Surrogate-model predictions

{"compound": "orthorhombic SrCO3 (001) with a MAX-phase V2GaC (0001) overlayer", "method": "ML-r2SCAN+rVV10", "remark": "this method failed a lab check: work of separation", "work of separation [J/m²]": 0.97}
{"compound": "orthorhombic TlAgTe (001) with a tetragonal SnO2 (101) overlayer", "method": "ML-r2SCAN+rVV10", "work of separation [J/m²]": 1.02}
{"compound": "P63mc BeO(11-20) on F-43m ScPtSb(100)", "method": "ML-r2SCAN+rVV10", "work of separation [J/m²]": 0.54}
{"compound": "orthorhombic CaH2 (001) with a cubic C (100) overlayer", "method": "ML-r2SCAN+rVV10", "work of separation [J/m²]": 2.75}
{"compound": "trigonal CaCd2As2 (0001) with a bcc W (100) overlayer", "method": "ML-r2SCAN+rVV10", "remark": "this method failed a lab check: work of separation", "work of separation [J/m²]": 2.31}
{"compound": "cubic HfW2 (111) with a cubic YIr2 (111) overlayer", "method": "ML-r2SCAN+rVV10", "work of separation [J/m²]": 6.45}
{"compound": "Fm-3m Xe(111) on P63/mmc MoTe2(0001)", "method": "ML-r2SCAN+rVV10", "work of separation [J/m²]": 0.18}
{"compound": "cubic AcH2 (111) with a CsCl-type LiTl (110) overlayer", "method": "ML-r2SCAN+rVV10", "work of separation [J/m²]": 0.96}
{"compound": "pyrochlore Bi2Ru2O7 (100) with a trigonal TiSe2 (0001) overlayer", "method": "ML-r2SCAN+rVV10", "work of separation [J/m²]": 0.61}
{"compound": "R3c Ag3AsS3(11-20) on F-43m InP(100)", "method": "ML-r2SCAN+rVV10", "work of separation [J/m²]": 1.19}
{"compound": "orthorhombic Sr2Si (010) with a phase III KNO3 (11-20) overlayer", "method": "ML-r2SCAN+rVV10", "work of separation [J/m²]": 0.91}
{"compound": "Pnma IrSi(010) on P63/mmc Er(10-10)", "method": "ML-r2SCAN+rVV10", "work of separation [J/m²]": 4.02}
{"compound": "cubic ScAl3 (111) with a cubic Fe3O4 (111) overlayer", "method": "ML-r2SCAN+rVV10", "work of separation [J/m²]": 2.58}
{"compound": "orthorhombic P (010) with a perovskite YScO3 (100) overlayer", "method": "ML-r2SCAN+rVV10", "work of separation [J/m²]": 0.46}
{"compound": "rhombohedral InSe (0001) with a FeB-type ZrGe (001) overlayer", "method": "ML-r2SCAN+rVV10", "remark": "this method failed a lab check: work of separation", "work of separation [J/m²]": 0.7}
{"compound": "hexagonal SrAgP (10-10) with a SnSe (010) (Cmcm) overlayer", "method": "ML-r2SCAN+rVV10", "work of separation [J/m²]": 0.64}
{"compound": "P4/mbm Hf3Ge2(110) on Fm-3m ScSe(100)", "method": "ML-r2SCAN+rVV10", "work of separation [J/m²]": 1.74}
{"compound": "B-terminated MgB2 (0001) with a Pt3Sn (111) overlayer", "method": "ML-r2SCAN+rVV10", "remark": "this method has passed no lab check, and failed one on pairs that react", "work of separation [J/m²]": 3.42}
{"compound": "I4/mmm TiGa3(001) on C2/m Hf2Te(001)", "method": "ML-r2SCAN+rVV10", "work of separation [J/m²]": 1.87}
{"compound": "cubic Si (111) with an orthorhombic NiSi (111) overlayer", "method": "ML-r2SCAN+rVV10", "remark": "this method failed a lab check: work of separation", "work of separation [J/m²]": 3.06}
{"compound": "Pa-3 RuSe2(100) on Fm-3m Xe(100)", "method": "ML-r2SCAN+rVV10", "work of separation [J/m²]": 0.27}
{"compound": "monoclinic Pd5B2 (201) with a cubic LaNi2 (111) overlayer", "method": "ML-r2SCAN+rVV10", "work of separation [J/m²]": 3.14}
{"compound": "α2-Ti3Al (0001) with a C40 NbGe2 (0001) overlayer", "method": "ML-r2SCAN+rVV10", "work of separation [J/m²]": 4.44}
{"compound": "hexagonal TiSe (10-10) with a tetragonal CrO2 (100) overlayer", "method": "ML-r2SCAN+rVV10", "work of separation [J/m²]": 2.24}